Values estimated by a neural network for real and hypothetical materials:

## Al2BaTe4 (space group I422, tetragonal)
ML-r2SCAN+rVV10 results
K0: 26 GPa

## CdZrO3/GaN gate stack
ML-r2SCAN with hybrid band edges results
remark: a learned potential made the glass; this method failed a lab check
conduction band offset (CBO, the insulator relative to the semiconductor): -0.1 eV

## (110)-oriented Cu2Nb2Sc surface (space group I4/mmm, tetragonal)
ML-r2SCAN results
surface formation energy: 1.8 J/m²

## cubic AlP(110)/tetragonal Sr4As2O(001) interface
ML-r2SCAN+rVV10 with HSE06 band edges results
valence-band edge of the film above that of the substrate: -0.9 eV

## a-Hf0.66Ba0.17Zr0.17O1.83
ML-r2SCAN+rVV10 results
remark: a learned potential made the glass
formation energy: -3.7 eV/atom

## As2TeSe5 (space group P1)
ML-r2SCAN+rVV10, without spin-orbit coupling, over all directions results
electron effective mass m*: 0.6 m₀

## (10-10)-oriented NiTi6Sb6 surface (space group P-62m, hexagonal)
ML-r2SCAN results
workfunction: 4.6 eV

## ScIr2 contact to InGaP2(001)
ML-r2SCAN results
specific interfacial energy: 0.0 J/m²

## In2CuAgTe4 (space group P-1, triclinic), In_Cu center, in the growth environment that most promotes this defect
ML-r2SCAN+rVV10 with HSE06 band edges results
remark: further charges may be stable
defect formation energy E^f for a mid-gap Fermi level: 0.9 eV

## RhNaPb2H6 (space group P-3m1, trigonal)
ML-r2SCAN results
electron effective mass m*: 0.4 m₀

## (213)-oriented PbNaF6 surface (space group R-3, rhombohedral)
ML-r2SCAN+U results
surface formation energy: 0.2 J/m²

## Be4NiCo3 (space group Im-3m, cubic)
ML-r2SCAN results
K0: 203 GPa

## AgFr2As (space group Pnma, orthorhombic)
ML-r2SCAN+rVV10 results
K0: 17 GPa

## ML BiOBr/Ti3C2Cl2
ML-r2SCAN+rVV10 results
unrelaxed work of separation W_sep: 0.2 J/m²

## PtMoZrHf (space group P4mm, tetragonal)
ML-r2SCAN results
K0: 175 GPa

## tetragonal TaAs(001) contact to C-type Dy2O3(110)
ML-r2SCAN+rVV10 with HSE06 band edges results
remark: this method failed a lab check; 4f levels left out
electron injection barrier: 1.2 eV

## amorphous Si67Ti28Sr5 oxynitride with 10% N
ML-r2SCAN results
remark: a learned potential made the glass
estimated electronic band gap taking tail states into account: 2.6 eV

## (110)-oriented MgFr2Te2 surface (space group Ibam, orthorhombic)
ML-r2SCAN+rVV10 results
surface formation energy: 0.2 J/m²

## CdSc2GeSb4 (space group Pmn2_1, orthorhombic)
ML-r2SCAN results
αV/3 at 300 K: 8 ×10⁻⁶ K⁻¹

## PtZn2O4 (space group Cmmm, orthorhombic), V_Zn center, in the growth environment that most promotes this defect
ML-r2SCAN with HSE06 band edges results
remark: further charges may be stable
defect formation energy E^f for a mid-gap Fermi level: 1.1 eV

## PdB2S4O16 (space group P-1, triclinic)
ML-r2SCAN+rVV10 results
shear modulus G: 17 GPa

## Nb(110)/RuO2(110) interface
ML-r2SCAN+rVV10 results
remark: this method failed a lab check
W_sep: 4.9 J/m²

## hexagonal InGaO3(10-12) on top of rhombohedral MgCN2(01-12)
ML-r2SCAN+rVV10 results
remark: this method failed a lab check
W_sep: 1.1 J/m²

## Sn12H7BrN2O2Ge (space group P-1)
ML-r2SCAN+rVV10 results
electron effective mass m*: 0.5 m₀